Machine-learning estimates, not calculations

Within surrogate HSE06, a nearest-neighbor pair of a Ge atom occupying a B site and Cl replacing an As atom in cubic BAs (F-43m) (remark: shallow levels aren't counted) is found to have a ε(+1/0) referenced to the valence band edge of 1.67 eV.

A complex of H at a C site and an extra, interstitial N atom in 4H-SiC was studied in surrogate HSE06 (remark: shallow levels aren't counted), where its energy of the 0/-1 transition above the valence band top equals 2.22 eV.